# ML estimates for known or invented materials

| Formula | Space group | Functional | Formation energy [eV/atom] |
|---|---|---|---|
| Sc5Zn4Te4Pd2Pb5 | P4/mmm | ML-DFT (r2SCAN) | -0.64 |
| Mg2CuAl3 intermetallic | No. 194 | ML-DFT (r2SCAN) | -0.10 |
| Li8Ag4H6O3 | No. 1 | ML-DFT (r2SCAN) | -0.78 |
| radium strontium oxide Ra3SrO4 | No. 221 | ML-r2SCAN0 | -2.58 |